Provenance: each value below was estimated by a machine-learned model emulating the named method, and none was calculated or measured. Some random noise has been added.

The binding energy (positive if they attract) (between neutral defects) that surrogate HSE assigns to Fe substituting for Mo complexed with In substituting for Mo (FeMo–InMo) in 2H-MoS2 is 0.89 eV.
Estimated E<sub>bind</sub> (neutral pair from neutral constituents, positive if bound) for B on Zn's site next to interstitial B in zinc-blende ZnSe (F-43m) (surrogate HSE): 2.8 eV.
For the Ag(001)/BaF₂(111) junction incorporating a sheet density of 7.1e14 S atoms per cm² (remark: not checked against measurements), we find the surrogate r²SCAN work of separation after relaxation to be about 0.1 J m-2.
For the interfacial segregation energy (energy at the preferred interface site, taking the semiconductor interior as zero) for an interstitial N atom at the interface between YRh₅ and Si(110) (remark: an idealized interface), the surrogate r²SCAN value is -2.54 eV.
The binding energy (positive if they attract) (between neutral defects) for a hydrogen dopant on an oxygen site complexed with a carbon dopant on an oxygen site in cuprous oxide (Cu2O) (Pn-3m), according to surrogate HSE, is 0.1 eV.
At the surrogate HSE level, the complex binding energy for neutral defects (> 0 is attractive) for the magnesium–nickel complex (Mg_Si–Ni_i) in Si-I is 2.05 eV.
The relaxed film-substrate work of separation for the Tl(0001)/LiTaO₃(101̄0) junction incorporating 9.9e14 atoms/cm² of F (remark: this method failed a lab check: a work of adhesion's change between two substrates), according to surrogate r2SCAN+rVV10, is 0.6 J m-2.
Question: For the W(110)/rock salt-structured TaN(110) junction incorporating P at 9.8 atoms per nm² (remark: this method has passed no lab check, and failed one on pairs that react), what is the work of separation in surrogate r2SCAN+rVV10? Answer: about 3.1 J m-2.
